Estimated by a model fitted to DFT

With ML-estimated r2SCAN+rVV10, we obtain for I4/mmm Pt2Si(101) on C2/c Bi2Ti4O11(201) (remark: this method failed a lab check: work of separation) a work of interfacial separation of 0.9 J m-2.

Calculations on cubic MgAu(110) deposited on tetragonal V₅Si₃(100) with ML-estimated r2SCAN+rVV10 yield a work of interfacial separation of 2.7 J m-2.

With ML-estimated r2SCAN+rVV10, we obtain for tetragonal AgAlS₂(101) deposited on tetragonal ZnGeAs₂(100) a work of interfacial separation of 0.9 J m-2.

Calculations on cubic InTe(111) deposited on cubic ZnS(100) with ML-estimated r2SCAN+rVV10 (remark: this method failed a lab check: work of separation) yield a work of interfacial separation of 0.7 J m-2.

Calculations on R-3m RbHoO2(10-11) on I4/mmm Sr3Ti2O7(001) with ML-estimated r2SCAN+rVV10 yield a work of interfacial separation of 0.5 J m-2.

Calculations on TiAl(101) on TiO2-ended BaTiO3(001) (cubic perovskite structure) with ML-estimated r2SCAN+rVV10 (remark: this method failed a lab check: a work of adhesion's change between two substrates) yield a work of separation (WoS) of 2.3 J m-2.

With ML-estimated r2SCAN+rVV10, we obtain for C2/c Y2SiO5(10-1) on Cmce KO(010) a work of interfacial separation of 1 J m-2.

Calculations on P63/mmc NiAs(10-11) on Im-3m Cr(100) with ML-estimated r2SCAN+rVV10 yield a work of interfacial separation of 3.5 J m-2.

With ML-estimated r2SCAN+rVV10, we obtain for cubic Pd₃Sn(100) deposited on trigonal MgO₂H₂(0001) (remark: this method failed a lab check: work of separation) a work of interfacial separation of 0.6 J m-2.

With ML-estimated r2SCAN+rVV10, we obtain for monoclinic TaS₃(101̄) deposited on orthorhombic V₂B₃(010) a work of interfacial separation of 2.2 J m-2.

With ML-estimated r2SCAN+rVV10, we obtain for Pnnm Pd2B(101) on Pm-3m TmMg(110) a work of interfacial separation of 3.7 J m-2.

Calculations on C2/m Pt3Si(11-1) on Pm-3m TiRu(100) with ML-estimated r2SCAN+rVV10 yield a work of interfacial separation of 5.1 J m-2.